Estimated by a model fitted to DFT

## 2H-MoS2 in P63/mmc, no. 194, As–Zn defect pair (AsMo–ZnMo)
ML-HSE results
remark: shallow levels aren't counted
(2−/1−) level's depth below the conduction band minimum: 0.76 eV